Cr (space group Im-3m), dilute W solute by ML-r2SCAN meta-GGA -> solution energy E_sol (elemental solute reference) 0.8 eV
Hf (space group P6₃/mmc, No. 194), dilute Rh dopant by ML-r2SCAN meta-GGA -> solution energy E_sol (elemental solute reference) -0.2 eV